Surrogate-model predictions

When SrHCl(001) [P4/nmm] covered by Na2PtO2(010) [Immm] is calculated with ML-r2SCAN+rVV10, the W_sep is 0.4 J m-2.
We ran ML-r2SCAN+rVV10 on Pm-3m HfIr3(111) on R-3m Sr3V2O8(0001) (remark: this method failed a lab check: work of separation) and found that its W_sep is 1.4 J m-2.
We ran ML-r2SCAN+rVV10 on WN(10-12) [P-6m2] covered by Cu(110) [Fm-3m] and found that its W_sep is 3.9 J m-2.
We ran ML-r2SCAN+rVV10 on P63/mmc Sm(0001) on R-3m CaCN2(01-12) (remark: this method failed a lab check: work of separation) and found that its W_sep is 0.9 J m-2.
When OsAl2(001) [I4/mmm] covered by Mo3Si(100) [Pm-3n] is calculated with ML-r2SCAN+rVV10 (remark: this method failed a lab check: work of separation), the W_sep is 3.6 J m-2.
When RbHoS2(10-14) [R-3m] covered by CaCl2(110) [Pnnm] is calculated with ML-r2SCAN+rVV10, the W_sep is 0.6 J m-2.
We ran ML-r2SCAN+rVV10 on NbPd3(001) [I4/mmm] covered by Re(10-10) [P6_3/mmc] and found that its W_sep is 5.5 J m-2.
We ran ML-r2SCAN+rVV10 on Fm-3m Pt(100) on Cmcm Y3Ge4(001) and found that its W_sep is 4.4 J m-2.
We ran ML-r2SCAN+rVV10 on Fm-3m Ir(100) on I4/mmm KAgO(110) (remark: this method failed a lab check: work of separation) and found that its W_sep is 1.1 J m-2.
We ran ML-r2SCAN+rVV10 on P63/mcm Ti5Si3(0001) on Fm-3m Cs2SnCl6(111) (remark: this method failed a lab check: work of separation) and found that its W_sep is 2 J m-2.
We ran ML-r2SCAN+rVV10 on Ag2GeS3(100) [Cmc2_1] covered by CuGaS2(101) [I-42d] and found that its W_sep is 0.6 J m-2.
When ZrGe(001) [Pnma] covered by Pt3Ge2(101) [Pnma] is calculated with ML-r2SCAN+rVV10, the W_sep is 2.3 J m-2.
When BaSnO3(100) [Pm-3m] covered by InGaAs2(100) [P-4m2] [zincblende (110)] is calculated with ML-r2SCAN+rVV10, the W_sep is 1.2 J m-2.
We ran ML-r2SCAN+rVV10 on Ni3S2(10-11) [R32] covered by YP(100) [Fm-3m] and found that its W_sep is 1.8 J m-2.
When Tc(10-10) [P6_3/mmc] covered by Y2C(0001) [R-3m] is calculated with ML-r2SCAN+rVV10, the W_sep is 3.4 J m-2.
We ran ML-r2SCAN+rVV10 on AlTi4N3(0001) [P6_3/mmc] covered by Sc2C(0001) [P-3m1] and found that its W_sep is 3.1 J m-2.
We ran ML-r2SCAN+rVV10 on MnF2(110) [P4_2/mnm] covered by ScAlN2(110) [Pmc2_1] [wurtzite (10-10)] and found that its W_sep is 1.6 J m-2.
When R-3m Ba3As2O8(01-12) on Pnma LaGaO3(001) is calculated with ML-r2SCAN+rVV10, the W_sep is 1.1 J m-2.
When V(111) [Im-3m] covered by PaN(100) [Fm-3m] is calculated with ML-r2SCAN+rVV10, the W_sep is 3.7 J m-2.
We ran ML-r2SCAN+rVV10 on Nb2B3(010) [Cmcm] covered by Hf3Si2(100) [P4/mbm] and found that its W_sep is 4.2 J m-2.
When I4/mcm Ir3Si(110) on Fm-3m Pt(111) is calculated with ML-r2SCAN+rVV10, the W_sep is 4.6 J m-2.
We ran ML-r2SCAN+rVV10 on the CuAu(101)/MnP-structured NiGe(111) interface (remark: this method has passed no lab check, and failed one on pairs that react) and found that its W_sep is 2.3 J m-2.
When Pbcn Mo2C(010) on C2/m MgV2O6(001) is calculated with ML-r2SCAN+rVV10 (remark: this method failed a lab check: work of separation), the W_sep is 2 J m-2.
When P-3m1 Sc2C(0001) on Fm-3m Th(110) is calculated with ML-r2SCAN+rVV10, the W_sep is 1.9 J m-2.